Estimates, from a fitted model

Columns: ML-estimated Debye temperature [K]; ML-estimated volume per atom [Å³]
Sb1.35Cr0.65Te3, 168 29
BaSb2As2, 194 30
Fe2.64Si0.3Ge0.7Te2, 220 19.1
Yb0.97Er0.03Zn2, 223 21
W5P0.4B2.6, 434 12.0
SrGeSb2, 189 31
Ag2OSb2Sr2Zn2 (I4/mmm), 212 22
IBe12, 816 10.1
MgYGe, 362 22
Re3Ge6.64Ga0.36 (Cmcm), 429 15.5
Sn2CdLa, 222 27
Hf1.04Co0.53Mn0.53As0.9, 311 15.7
Lu0.84Sc0.16MnC (Pnma), 369 13.8
Ce0.9La0.1Te1.85, 203 31
Re7Ce3 (P63/mmc), 178 19.1
Pt3Tl2O2, 173 16.9
Cu4TlSm (F-43m), 263 16.1
NaSbW2S8, 199 23
Pb2Pd3 (P63/mmc), 184 18.7
Pr0.6Ce0.4B5.87, 697 10.1
YbTl0.99Cu4As0.01, 238 15.6
HgAgInSe3, 154 28
Cu4MgPr, 280 16.5
Ba0.22Sr0.78Pb3, 133 32
Li0.3HfS1.9As0.1, 275 21
SnCo6Gd12, 196 24
NiGa2Li, 342 12.6
NbIrBi3, 134 24
RhCdZr, 264 18.5
Ta0.96Zr0.04, 261 18.3
Ru0.85Cu0.4Si, 444 13.2
LiAl2Pd5, 318 13.9